Surrogate-model predictions

[ML-estimated r²SCAN+rVV10] TaRuSb(110) [F-43m]/NaBr(110) [Fm-3m] interface: work of separation W_sep = 0.84 J/m²
[ML-estimated r²SCAN+rVV10] PtS(100) [P42/mmc]/YVO4(100) [I41/amd] interface: work of separation W_sep = 0.57 J/m²
[ML-estimated r²SCAN+rVV10] Zr-terminated CaZrO3(010) with a Cu(111) overlayer (remark: this method failed a lab check: a work of adhesion's change between two substrates): work of separation W_sep = 1.28 J/m²
[ML-estimated r²SCAN+rVV10] Fm-3m Ni(111) on Fm-3m Cs2SnCl6(111) (remark: this method failed a lab check: work of separation): work of separation W_sep = 0.88 J/m²
[ML-estimated r²SCAN+rVV10] TaON(100) [P21/c]/ZnSiO3(110) [C2/c] interface: work of separation W_sep = 1.3 J/m²
[ML-estimated r²SCAN+rVV10] Tm(0001) [P63/mmc]/Ti3O(10-10) [P-31c] interface: work of separation W_sep = 2.95 J/m²
[ML-estimated r²SCAN+rVV10] NbTe4(110) [P4/mcc]/NaI(100) [Fm-3m] interface (remark: this method failed a lab check: work of separation): work of separation W_sep = 0.18 J/m²
[ML-estimated r²SCAN+rVV10] Ta2GaC(0001) [P63/mmc]/Ir3Si(101) [I4/mcm] interface: work of separation W_sep = 6.46 J/m²
[ML-estimated r²SCAN+rVV10] ZnGa2O4(110) [Fd-3m]/Cu2ZnSiTe4(110) [I-42m] interface: work of separation W_sep = 0.95 J/m²
[ML-estimated r²SCAN+rVV10] C49-type TiSi2(111) with a Be(0001) overlayer (remark: this method has passed no lab check, and failed one on pairs that react): work of separation W_sep = 2.09 J/m²
[ML-estimated r²SCAN+rVV10] R-3m TlBiS2(10-14) on Fm-3m PbS(100): work of separation W_sep = 0.87 J/m²
[ML-estimated r²SCAN+rVV10] Rh(111) [Fm-3m]/Pd13Te3(111) [Fd-3m] interface: work of separation W_sep = 3.22 J/m²
[ML-estimated r²SCAN+rVV10] Nb2Se(100) [C2/m]/InSe(0001) [R3m] interface (remark: this method failed a lab check: work of separation): work of separation W_sep = 0.77 J/m²
[ML-estimated r²SCAN+rVV10] LaTe(100) [Fm-3m]/NbRu(111) [P4/mmm] interface: work of separation W_sep = 2.26 J/m²
[ML-estimated r²SCAN+rVV10] Ir(001) on N-ended Ta2N(0001) (ε-Fe2N structure) (remark: this method has passed no lab check, and failed one on pairs that react): work of separation W_sep = 3.43 J/m²
[ML-estimated r²SCAN+rVV10] CaSnF6(01-12) [R-3]/SrSnO3(001) [Pnma] interface: work of separation W_sep = 1.2 J/m²
[ML-estimated r²SCAN+rVV10] BaCu4S3(021) [Cmcm]/InGaO3(11-20) [P63/mmc] interface: work of separation W_sep = 1.11 J/m²
[ML-estimated r²SCAN+rVV10] Ti5Si4(101) [P41212]/TiN(100) [Fm-3m] interface: work of separation W_sep = 2.43 J/m²
[ML-estimated r²SCAN+rVV10] W(110) on TiSi2(010) (C54 structure) (remark: this method has passed no lab check, and failed one on pairs that react): work of separation W_sep = 4.41 J/m²
[ML-estimated r²SCAN+rVV10] In(110) [I4/mmm]/Ta3Al2C(100) [P4132] interface: work of separation W_sep = 2.54 J/m²
[ML-estimated r²SCAN+rVV10] Cu2SnS3(010) [Cc]/BaF2(110) [Fm-3m] interface: work of separation W_sep = 0.56 J/m²
[ML-estimated r²SCAN+rVV10] Fm-3m Cu(111) on C2/m TiO(20-1): work of separation W_sep = 2.41 J/m²
[ML-estimated r²SCAN+rVV10] Tb(10-11) [P63/mmc]/FeNi(100) [P4/mmm] interface: work of separation W_sep = 3.92 J/m²
[ML-estimated r²SCAN+rVV10] ZrSi(010) [Cmcm]/TlF3(010) [Pnma] interface (remark: this method failed a lab check: work of separation): work of separation W_sep = 3.19 J/m²
[ML-estimated r²SCAN+rVV10] Im-3m W(100) on Cmcm ScGe2(021): work of separation W_sep = 4.21 J/m²
[ML-estimated r²SCAN+rVV10] Pnma CoB(001) on P63/mmc Ti2AlN(0001): work of separation W_sep = 6.4 J/m²
[ML-estimated r²SCAN+rVV10] AcH2(110) [Fm-3m]/Mg3Nb6O11(0001) [P-3m1] interface (remark: this method failed a lab check: work of separation): work of separation W_sep = 1.76 J/m²
[ML-estimated r²SCAN+rVV10] YSi(010) with an Os(0001) overlayer (remark: this method has passed no lab check, and failed one on pairs that react): work of separation W_sep = 3 J/m²
[ML-estimated r²SCAN+rVV10] NbPd3(001) [I4/mmm]/TmIn3(100) [Pm-3m] interface: work of separation W_sep = 3.41 J/m²
[ML-estimated r²SCAN+rVV10] ZrSi2(021) [Cmcm]/FeAl6(001) [Cmcm] interface: work of separation W_sep = 2.59 J/m²
[ML-estimated r²SCAN+rVV10] BaS3(001) [P-421m]/InSe(0001) [P-6m2] interface: work of separation W_sep = 0.18 J/m²
[ML-estimated r²SCAN+rVV10] ScRh3(100) [Pm-3m]/Ni2In3(10-10) [P-3m1] interface: work of separation W_sep = 3.59 J/m²